# Estimates from a network trained on simulations for real and hypothetical materials

crystal; symmetry; functional; remark; result
Si₁₈Sn₃As₆Au; P4₁, #76; ML-DFT (r2SCAN); without LO-TO splitting; highest Γ-point phonon frequency 468 cm-1
BiAl₀.₇₅Sc₀.₂₅O₃/calcium metagermanate heterojunction, coherently strained to (001)-oriented SrTiO₃; -; an ML model of a dielectric-dependent hybrid with spin–orbit coupling; this method failed a lab check; valence band offset (BiAl₀.₇₅Sc₀.₂₅O₃ relative to CaGeO₃) 1.07 eV
crystalline W3Zr on amorphous ZrO2; -; ML-DFT (r2SCAN); a learned potential made the glass; rigid work of separation 3.83 J/m^2
Pt₆ZnGe; P4/mmm, #123; ML-DFT (r2SCAN); -; formation enthalpy -0.32 eV per atom